Machine-learning estimates for real and hypothetical materials:

Crystal  Symmetry  Case  Theory  Remark  Result
intermetallic Ti4NiAu  P4/mmm, No. 123  -  ML-r2SCAN meta-GGA  -  estimated Eg 0.00 eV
Bi6WO12 (bismuth tungsten oxide)  R-3, No. 148  -  ML-r2SCAN+rVV10, quasi-harmonic to first order  -  r2SCAN-calculated average linear thermal expansivity at T = 300 K 8.4 ppm/K
amorphous Hf0.61Y0.39O0.72N0.72  -  -  ML-r2SCAN meta-GGA  a learned potential made the glass  static dielectric constant 22.8
barium oxide  Fm-3m, No. 225  scandium dopant on a barium site  ML-r2SCAN with HSE06 band edges  further charges may be stable  trap level Et − Ev (0/-) 3.60 eV
Ga3Sb2O  Pnma, No. 62  -  ML-r2SCAN meta-GGA  -  plasma energy 2.83 eV
Zn2SnS4 (zinc tin sulfide)  I-4, No. 82  -  ML-HSE06 hybrid DFT  -  ion-clamped dielectric constant 5.54
zirconium  Im-3m, No. 229  single titanium impurity atom  ML-r2SCAN meta-GGA  -  solution energy relative to the elemental solute 0.34 eV
Ti6GaC4 (titanium gallium carbide)  Cmcm, No. 63  -  ML-HSE06 hybrid DFT  -  estimated Eg 0.00 eV
amorphous ZnO–WO3–In2O3 (68.8 mol% ZnO, 25.4 mol% WO3, 5.8 mol% In2O3)  -  -  ML-r2SCAN+rVV10  a learned potential made the glass  mass density (ρ) 6.20 g/cm3
NbS2 contact to single-layer ZrS2  -  -  ML-r2SCAN+rVV10 with HSE06 band edges  this method failed a lab check  barrier height ΦBn 1.13 eV
HfGe contact to GaN (000-1)  -  -  ML-r2SCAN meta-GGA  -  interfacial energy 0.53 J/m2
amorphous Sc17Si29Sb10S44 (at.%)  -  -  ML-r2SCAN with HSE06's shift  a learned potential made the glass; this method failed a lab check  estimated band gap energy by the Tauc method 1.78 eV